Estimated by a model fitted to DFT

When S substituting for O and a single Y atom replacing Hf side by side in monoclinic HfO2 is calculated with estimated HSE06, the neutral binding energy is 1.61 eV.